Machine-learning estimates for real and hypothetical materials.

With ML-r2SCAN, we obtain for P-site O in indium phosphide in F-43m, no. 216 (remark: further charges may be stable) a donor level (+1/0) above Ev of 1.06 eV.
With ML-HSE06, we obtain for O-site Cl in Li3Zn2SbO6 in C2/m, no. 12 (remark: further charges may be stable) a donor level (+1/0) above Ev of 4.13 eV.